Surrogate-model predictions

{"formula": "NbIr₃ (100) [Pm3̄m] on AlInN₂ (100) [Pmc2₁] [wurtzite (11-20)]", "xc": "ML-estimated r2SCAN+rVV10", "remark": "this method failed a lab check: work of separation", "interface separation energy [J/m2]": 4.3}